Formula  Symmetry  Case  Functional  Remark  Result
NbNi2Te3 bilayer  -  -  ML-r²SCAN+rVV10  this method failed a lab check  separation work 0.357 J/m2
ordered CdI1.5Br0.5  C2/m  -  ML-DFT-HSE06  -  predicted band-gap energy 3.29 eV
La6AuGa  I4/mmm  -  ML-DFT-r2SCAN  -  ħω_p 2.89 eV
NPr3Se3 (101) surface  Pnma  from the bulk band edges  ML-DFT-HSE06  4f levels left out  ionization energy 5.54 eV
junction between Al0.125Ga0.875As0.375Sb0.625 and SiGe (Ge content 53.125%), coherently strained to (110)-oriented ZnS0.25Te0.75  -  -  ML-HSE06 + SOC  this method failed a lab check  ΔE_v (Al0.125Ga0.875As0.375Sb0.625 relative to Si0.46875Ge0.53125) 0.04 eV
Ag2Cd2Na2S5SeSi  P21  T/K = 300  ML-DFT-r2SCAN  -  lattice contribution to thermal conductivity in the isotopically pure limit 0.46 W/mK
Ca2MoNbO6  C2/m  -  ML-r²SCAN+U and HSE06  -  electronic dielectric constant 5.38
Al4Cd2O18Si5  Cccm  -  ML-DFT-HSE06  -  predicted band-gap energy 5.64 eV
Mg2Pt9Sn  P4/mmm  -  ML-DFT-r2SCAN  -  ħω_p 4.46 eV
PbTe8Se7O32  P1  -  ML-DFT-HSE06  -  electronic dielectric constant 4.04
Co4Si14Y5  P21/c  -  ML-DFT-r2SCAN  -  E_f -0.62 eV atom⁻¹
AgVO3·H2O  Pnma  Hf on V's site, in the growth that favours it most  ML-r²SCAN+rVV10 with HSE06 band edges  further charges may be stable  formation energy (E_F = E_g/2) 2.00 eV
NbNi12Ga3  P4/mmm  (112) surface  ML-RPBE  -  RPBE ΔE_ads(*N) -0.37 eV
Ge6In3La3Ni12Te5  P-3m1  -  ML-r²SCAN+rVV10  -  B_0 65 GPa
amorphous Ge41Si19S40  -  -  ML-DFT-r2SCAN  a learned potential made the glass  dielectric constant κ (static) 12.7
In0.8125Al0.1875As0.8125P0.1875/In0.9375Ga0.0625P on InP(110)  -  -  ML-HSE06 + SOC  this method failed a lab check  ΔE_c (In0.9375Ga0.0625P relative to In0.8125Al0.1875As0.8125P0.1875) 0.05 eV